Values estimated by a neural network

| formula | symmetry | system | functional | remark | result |
|---|---|---|---|---|---|
| Im-3m Fe(100) on P-62m CaAgAs(10-10) | - | - | ML-r2SCAN+rVV10 with HSE06 band edges | this method failed a lab check | Schottky barrier to the conduction band 0.01 eV |
| Pt2SeO5 | P-1 | point defect V_Se (q = 0), selenium chemical potential at its upper limit | ML-r2SCAN | - | E_f 2.83 eV |